Estimates, from a fitted model

For each compound: ML-estimated band-gap energy [eV]; ML-estimated ion-clamped dielectric constant
Nd0.8Pr3.2Si2Te3O7, 2.3 5.7
PbTi0.58Hf0.42O3, 3.6 5.8
CoGe2S4, 1.3 8.9
Ga1.7Sb0.3Te0.3, 0.70 17.9
Ba3Ho0.8Gd1.2P4S16 (No. 60), 3.4 4.93
Cd0.2Mg0.8S, 4.0 4.04
Rb3AgSn3S8, 2.3 4.76
Zn0.75Pd0.25Se, 1.5 7.7
SrSe0.28S0.72, 4.0 4.41
K2.88Na0.12Bi2P3O12, 3.7 3.11
In0.1Ga0.9P, 2.2 9.1
NdH2BrO2, 5.3 3.72
BeLa8Te13, 1.1 9.8
Ti0.1Pd0.9O, 0.58 11.4
Ga1.9Si0.1O3, 5.1 3.47
Zn0.6Mn0.4S, 3.2 5.4
EuRb2GeS4, 2.4 4.01
CrAsS4 (No. 12), 1.1 8.4
Cu1.92Zn0.98Ge0.18Si0.425Sn0.425Se4 (No. 31), 1.4 7.9
PbSe0.9Te0.1, 0.19 24.5
AlBrO, 6.4 3.15
ZnAgAsS3 (No. 15), 2.1 6.9
In0.03Ga0.97N, 3.1 5.1
Tl3SbSe3, 1.3 11.0